Note: every value here is a machine-learned estimate of the named method's result; none was calculated or measured. Some random noise has been added.

Using ML-predicted HSE06, we find that the binding energy (separated minus paired, all defects neutral) for a substitutional In atom and Hf at an interstitial site on neighbouring sites in C is about 5.32 eV.
For Ge (Fd-3m) with a single Mo interstitial sitting right next to a single Sr atom replacing Ge, the association energy (energy released on pairing, with all species neutral) expected from ML-predicted HSE06 is 2.1 eV.
ML-predicted HSE06 puts the binding energy (energy released when two neutral defects form a neutral pair) for the 1NN complex of an interstitial Pt atom with the Zr_Si substitutional defect in β-Si3N4 at 0.97 eV.
The ML-predicted r2SCAN energy of segregation (dopant at the optimal interface site minus dopant in the semiconductor) for the Be-on-Ge substitution where CuGa2 meets Ge(111) (remark: an idealized interface) is 0.4 eV.
For a system consisting of the Te-on-Si substitution at the interface of SiGe(110) with an overlayer of Zn (hcp) (remark: an idealized interface), the ML-predicted r2SCAN best-site segregation energy (interface minus semiconductor interior) is -2.0 eV.
In ML-predicted HSE06, the defect binding energy (pair and separate parts all uncharged, positive means bound) associated with Bi on the O sublattice as a nearest neighbour of one Bi atom in place of a host Si atom in hafnon, HfSiO4 is 6.25 eV.
With exchange and correlation described by ML-predicted HSE06, the binding energy (drop in energy from two distant neutral defects to one neutral pair) for a complex of an extra Al atom between lattice sites and the Cd-on-Zn substitution at nearest-neighbour separation in zinc-blende ZnSe is 0.7 eV.
For the Mn_Si substitutional defect and Zr occupying one Si site on neighbouring sites in SiGe (F-43m), the ML-predicted HSE06 pair binding strength (energy by which the neutral pair lies below its separate neutral constituents) is about 0.42 eV.
For the 1NN complex of the Na interstitial with Bi at a site normally held by Te in zinc-blende CdTe, ML-predicted HSE06 gives the binding energy (cost of moving the two defects far apart, all species neutral) as 1.4 eV.
If ML-predicted r2SCAN is used for the As-on-Si substitution placed at the ScIr-on-Si(110) interface (remark: an idealized interface), the resulting segregation energy per atom (most stable interface position minus a position inside the semiconductor) is -1.1 eV.
If you need the work of separation after relaxation for an interface holding an amount of N equivalent to 1/4 ML between CuAu(101) and SnO2(101) (rutile structure) (remark: not checked against measurements), ML-predicted r2SCAN gives about 1.1 J/m2.
The pair stabilization energy (energy saved by combining two neutral defects into a neutral complex) that ML-predicted HSE06 assigns to silicon with substitutional Zn sitting right next to the Br-on-Si substitution is 2.7 eV.
Result for a vacancy with two Ge on neighbouring lattice sites in silicon with the Pd interstitial attached, ML-predicted HSE06 level, trapping energy (energy released when the neutral cluster binds one more neutral interstitial): about 3.5 eV.
